Machine-learning estimates for real and hypothetical materials (not calculations)

[ML-r2SCAN with HSE06's shift] melt-quenched amorphous Se91Sb9 (remark: a learned potential made the glass; this method failed a lab check): estimated optical band gap (Tauc) = 1.33 eV
[ML-r2SCAN] CsCu3S2 (P-3m1), (01-12) surface: valence band maximum below the vacuum level = 4.08 eV
[an ML model of a dielectric-dependent hybrid + SOC] interface of LaSc0.25Al0.75O3 with SrSnO3 (substrate: SrTiO3(001)) (remark: this method failed a lab check): conduction-band offset (SrSnO3 minus LaAl0.75Sc0.25O3) = -2.12 eV
[ML-r2SCAN] Bi3Hf4 (P6/mmm), Bi–Hf antisite pair, charge: 0: total energy change on exchanging the positions of two nearby atoms = 2.59 eV
[ML-r2SCAN+rVV10] Ba2SrTe3 (Immm), (010) surface, from the bulk band edges: valence band maximum below the vacuum level = 4.60 eV
[ML-HSE06] MoScBa2O6 (I4/mmm): electronic part of the relative permittivity (εel) = 4.92
[ML-PBEsol] In2IrBa8 (P4/mbm): estimated bandgap energy = 0.00 eV
[ML-r2SCAN] Ti (P63/mmc), dilute Pd solute: heat of solution ΔH_sol from the pure element = -0.73 eV
[ML-r2SCAN with HSE06 band edges] CsHf6C2N4F21 (C2/m), F interstitial (F_i) (remark: further charges may be stable): (+1/0) donor level above the valence band = 1.07 eV
[ML-r2SCAN] MnNdP (Pnma): direction-averaged coefficient of linear thermal expansion (CLTE) at room temperature = 12.1 ppm/°C
[ML-r2SCAN] P7Sn4 (Pm): shear modulus of elasticity = 24.5 GPa
[ML-r2SCAN+rVV10] SmNaSe2 (R-3m), (0001) slab: surface energy per unit area = 0.55 J/m2